# Machine-learning estimates for real and hypothetical materials (not calculations)

| formula | functional | remark | hole barrier [eV] |
|---|---|---|---|
| TiZn2 on AlSb(001) | ML-r2SCAN with HSE06 band edges | this method failed a lab check | 0.6 |
| YB2 on GaN(0001) | ML-r2SCAN with HSE06 band edges | this method failed a lab check | 2.2 |
| Ge(001)/Y2C interface | ML-r2SCAN with HSE06 band edges | this method failed a lab check | 0.4 |
| ZnSe(001)/AuCu interface | ML-r2SCAN with HSE06 band edges | this method failed a lab check | 1.1 |
| Ge(001)/Pd interface | ML-r2SCAN with HSE06 band edges | this method failed a lab check | 0.0 |
| AlGaN2(0001)/TiZn3 interface | ML-r2SCAN with HSE06 band edges | this method failed a lab check | 2.9 |
| Si(110)/Ca5Au2 interface | ML-r2SCAN with HSE06 band edges | this method failed a lab check | 0.6 |
| InGaP2(001)/AuIn2 interface | ML-r2SCAN with HSE06 band edges | this method failed a lab check | 0.8 |
| YC2 on c-BN(110) | ML-r2SCAN with HSE06 band edges | this method failed a lab check | 3.7 |
| YCu2 on diamond(110) | ML-r2SCAN with HSE06 band edges | this method failed a lab check | 1.1 |
| Ga2AsP(110)/VNi2Ga interface | ML-r2SCAN with HSE06 band edges | this method failed a lab check | 0.9 |
| Cu2Sb on AlGaSb2(001) | ML-r2SCAN with HSE06 band edges | this method failed a lab check | 0.3 |
| O-terminated diamond(001)/LaSn3 interface | ML-r2SCAN with HSE06 band edges | this method failed a lab check | 1.5 |
| GaN(10-10)/LaB6 interface | ML-r2SCAN with HSE06 band edges | this method failed a lab check | 2.4 |
| Si(001)/TiP interface | ML-r2SCAN with HSE06 band edges | this method failed a lab check | 0.7 |
| MgGa2 on O-terminated diamond(001) | ML-r2SCAN with HSE06 band edges | this method failed a lab check | 1.8 |